crystal; symmetry; system; method; remark; defect formation enthalpy with the Fermi energy at midgap [eV]
AgInS2; I-42d; silver antisite on the indium site, Δμ at the growth limit of lowest defect ΔHf; ML-r2SCAN+rVV10 with HSE06 band edges; further charges may be stable; 1.17